Values estimated by a neural network for real and hypothetical materials

[ML-r²SCAN+D3] non-crystalline In-Te-Ga (36 at.% Te and 27 at.% Ga, balance In) (remark: a learned potential made the glass): formation energy = -0.28 eV/atom
[ML-r²SCAN+D3] non-crystalline Sb-Te-S (42 at.% Te and 8 at.% S, balance Sb) (remark: a learned potential made the glass): formation energy = -0.01 eV/atom
[ML-r2SCAN] amorphous Si78Zn22 oxynitride with 30% N (remark: a learned potential made the glass): formation energy = -2.14 eV/atom
[ML-r2SCAN] non-crystalline SiTaMgON (20.4 at.% Si, 11.1 at.% Ta, 5.6 at.% Mg, 40.9 at.% O and 22 at.% N) (remark: a learned potential made the glass): formation energy = -2.19 eV/atom
[ML-r²SCAN+D3] non-crystalline Se-As-Sb (19 at.% As and 12 at.% Sb, balance Se) (remark: a learned potential made the glass): formation energy = -0.03 eV/atom
[ML-r²SCAN+D3] amorphous As38Sb9Se53 (remark: a learned potential made the glass): formation energy = -0.04 eV/atom
[ML-r2SCAN] non-crystalline SiTaMgON (18.6 at.% Si, 12.7 at.% Ta, 5.1 at.% Mg, 42.6 at.% O and 21 at.% N) (remark: a learned potential made the glass): formation energy = -2.22 eV/atom
[ML-r2SCAN] amorphous Ta69Mg31 oxynitride with 22% N (remark: a learned potential made the glass): formation energy = -2.44 eV/atom